stack with a mixed oxide of boron (75%) and bismuth (25%) between amorphous SiO$_{2}$ and amorphous HfO$_{2}$ by ML-r2SCAN meta-GGA (remark: a learned potential made the glass; this method failed a lab check; the HfO2 is largely crystalline) → ΔV$_{th}$ -0.45 V